{"formula": "Hf₃B₈Pt₃C₄", "sg": "Pm", "xc": "ML-r2SCAN", "bulk resistivity at room temperature [micro-ohm cm]": 41.4}
{"formula": "Mn5Zn2", "sg": "R-3m", "xc": "ML-PBEsol", "bulk resistivity at room temperature [micro-ohm cm]": 77}
{"formula": "Ca₈Mg₄Sc₂Sb₂Rh", "sg": "P6̄", "xc": "ML-r2SCAN", "bulk resistivity at room temperature [micro-ohm cm]": 69}
{"formula": "ScZr2Si2", "sg": "P4/mbm", "xc": "ML-r2SCAN", "bulk resistivity at room temperature [micro-ohm cm]": 51}
{"formula": "WPt₁₂In₃", "sg": "P4/mmm", "xc": "ML-r2SCAN", "bulk resistivity at room temperature [micro-ohm cm]": 41.6}
{"formula": "Zr₆Pb₄C₃", "sg": "P4̄", "xc": "ML-r2SCAN", "bulk resistivity at room temperature [micro-ohm cm]": 37.3}
{"formula": "Mg2ZrIr2Au", "sg": "P4/mmm", "xc": "ML-r2SCAN", "bulk resistivity at room temperature [micro-ohm cm]": 9.8}
{"formula": "CaAl₈Cu₂Ge₄Pt₂", "sg": "R3m", "xc": "ML-r2SCAN", "bulk resistivity at room temperature [micro-ohm cm]": 18.9}
{"formula": "ScZr₂NbN₄", "sg": "P4/mbm", "xc": "ML-r2SCAN", "bulk resistivity at room temperature [micro-ohm cm]": 29.4}
{"formula": "MgRh", "sg": "P6/m", "xc": "ML-PBEsol", "bulk resistivity at room temperature [micro-ohm cm]": 12.9}
{"formula": "NiS", "sg": "P213", "xc": "ML-r2SCAN", "bulk resistivity at room temperature [micro-ohm cm]": 39.2}
{"formula": "Sn₆ON", "sg": "R3̄", "xc": "ML-r2SCAN", "bulk resistivity at room temperature [micro-ohm cm]": 51}
{"formula": "KTi₅Te₈", "sg": "C2/m", "xc": "ML-r2SCAN", "bulk resistivity at room temperature [micro-ohm cm]": 226}
{"formula": "Dy₁₀Sb₃S₃", "sg": "P6̄2m", "xc": "ML-r2SCAN", "bulk resistivity at room temperature [micro-ohm cm]": 81}
{"formula": "HoAgPb", "sg": "P63mc", "xc": "ML-r2SCAN", "bulk resistivity at room temperature [micro-ohm cm]": 34.2}
{"formula": "SrScZr₂N₄", "sg": "R3̄m", "xc": "ML-r2SCAN", "bulk resistivity at room temperature [micro-ohm cm]": 27.4}
{"formula": "Ca₈Cu₂₁Sn₃As₂₀", "sg": "I4/mmm", "xc": "ML-r2SCAN", "bulk resistivity at room temperature [micro-ohm cm]": 48}
{"formula": "Mn2Al3Ge2H3", "sg": "P42/mcm", "xc": "ML-r2SCAN", "bulk resistivity at room temperature [micro-ohm cm]": 42.5}
{"formula": "HfZrWC₃", "sg": "P6₃mc", "xc": "ML-PBEsol", "bulk resistivity at room temperature [micro-ohm cm]": 37.7}
{"formula": "RbAg3Sn4", "sg": "P4/mmm", "xc": "ML-PBEsol", "bulk resistivity at room temperature [micro-ohm cm]": 23.4}
{"formula": "BeNi₂As₂Ru", "sg": "P1", "xc": "ML-r2SCAN", "bulk resistivity at room temperature [micro-ohm cm]": 45.6}
{"formula": "VTe₃", "sg": "Cmcm", "xc": "ML-r2SCAN", "bulk resistivity at room temperature [micro-ohm cm]": 77}
{"formula": "BiSb₂", "sg": "Cm", "xc": "ML-PBEsol + spin-orbit coupling", "bulk resistivity at room temperature [micro-ohm cm]": 59}
{"formula": "Ta6V6ZnSi3Ni2", "sg": "P63/mmc", "xc": "ML-PBEsol + spin-orbit coupling", "bulk resistivity at room temperature [micro-ohm cm]": 139}